| Formula | Functional | Remark | Work of interfacial separation [J m-2] |
|---|---|---|---|
| Pm-3m KTaO₃ (100) covered by Fm-3m CaTe (100) | ML-r2SCAN+rVV10 | this method failed a lab check | 0.44 |
| P6/mmm YCu5(10-10) on Pmc21 ScAlN2(100) [wurtzite (11-20)] | ML-r2SCAN+rVV10 | this method failed a lab check | 2.23 |